Estimates for ideal, clean interfaces

With ML-predicted r2SCAN+rVV10, we obtain for a tetragonal TiAl (001)/tetragonal YB4 (001) junction a work of separation of 5.42 J/m². With ML-predicted r2SCAN+rVV10, we obtain for Im-3m V(110) on P42/mnm MgF2(100) (remark: this method failed a lab check: work of separation) a work of separation of 0.82 J/m².